Approximate values from a learned model for materials that may not exist:

When the CoAl (110)–Pt2Si (101) (ThH2 structure) interface is calculated with ML-r2SCAN+rVV10 (remark: this method failed a lab check), the work of separation is 3.1 J/m².